Within ML-r²SCAN, Sm2ScB3O9 in Pccn, No. 56 is found to have a high-frequency dielectric constant of 3.45.
Within ML-r2SCAN+U and HSE06, RbNaMnSi4O10 in I4/mmm is found to have a high-frequency dielectric constant of 2.34.
Within ML-r2SCAN and r2SCAN+rVV10, Li3MnAgSn2Cl10 in I4_1/amd, No. 141 is found to have a high-frequency dielectric constant of 3.58.
Within ML-HSE, HoCrO4Br in C2/m, No. 12 is found to have a high-frequency dielectric constant of 3.93.
C5H9NO5Rh in P-4, No. 81 was studied in ML-r²SCAN, where its high-frequency dielectric constant equals 2.86.
Within ML-r²SCAN, Bi5PS6 in C2/m, No. 12 is found to have a high-frequency dielectric constant of 17.3.
Within ML-HSE06, on the structure from r2SCAN+U, ScLuCuTiO6 in P2_1, No. 4 is found to have a high-frequency dielectric constant of 4.75.
Within ML-r²SCAN, ScWN3 in P2_1/m, No. 11 is found to have a high-frequency dielectric constant of 7.42.
Within ML-HSE, K2Ge2O5 in Ccc2, No. 37 is found to have a high-frequency dielectric constant of 2.53.
Within ML-r²SCAN, LiAl5Se8 in F-43m, No. 216 is found to have an ion-clamped dielectric constant (r²SCAN) of 6.56.
Within ML-r2SCAN+U+rVV10 and HSE06, CuRe2O8 in C2/m, No. 12 is found to have a high-frequency dielectric constant of 3.35.
Ag2PtH6 in Fm-3m, No. 225 was studied in ML-HSE, where its high-frequency dielectric constant equals 5.68.